{"compound": "LaRh2Pt", "space_group": "R-3m", "method": "ML-r²SCAN", "interband ε2 (1 eV)": 55.2}
{"compound": "Mg2In6Al", "space_group": "P42/mnm", "method": "ML-r²SCAN", "interband ε2 (1 eV)": 83}
{"compound": "Fe1 Nb1 Ti1", "space_group": "Ia-3", "method": "ML-r²SCAN", "interband ε2 (1 eV)": 49.4}
{"compound": "As3 Pt4 Sr2", "space_group": "I-4m2", "method": "ML-r²SCAN", "interband ε2 (1 eV)": 21.1}
{"compound": "Al2 Pr5 Pt3", "space_group": "I2_13", "method": "ML-r²SCAN", "interband ε2 (1 eV)": 35.9}
{"compound": "Y3MoP6S", "space_group": "C2/c", "method": "ML-r²SCAN", "interband ε2 (1 eV)": 10.4}
{"compound": "Al3 Ca2 Ga4 Rh1", "space_group": "P-4m2", "method": "ML-r²SCAN", "interband ε2 (1 eV)": 25.7}
{"compound": "In2CrS4", "space_group": "Imma", "method": "ML-r²SCAN", "interband ε2 (1 eV)": 2.77}
{"compound": "NbSi3", "space_group": "I4/mmm", "method": "ML-r²SCAN", "interband ε2 (1 eV)": 18.3}
{"compound": "Ca1 Pd6 Rh5", "space_group": "Immm", "method": "ML-r²SCAN", "interband ε2 (1 eV)": 62}
{"compound": "B2 Hf1 Ru5 Ta2", "space_group": "Cmmm", "method": "ML-r²SCAN", "interband ε2 (1 eV)": 9.8}
{"compound": "Mn1 P2 Pd7", "space_group": "I4/mmm", "method": "ML-r²SCAN", "interband ε2 (1 eV)": 27.8}
{"compound": "Mg2 Pd2 Rh1 Sr1", "space_group": "Pmmn", "method": "ML-r²SCAN", "interband ε2 (1 eV)": 30.2}
{"compound": "Cu3 Ge4 P1", "space_group": "Pmmm", "method": "ML-r²SCAN", "interband ε2 (1 eV)": 45.9}
{"compound": "Ga8 Ni3 Sr3", "space_group": "Immm", "method": "ML-r²SCAN", "interband ε2 (1 eV)": 31.8}
{"compound": "Tb16ScSi4Ru3", "space_group": "Pm", "method": "ML-r²SCAN", "interband ε2 (1 eV)": 31.9}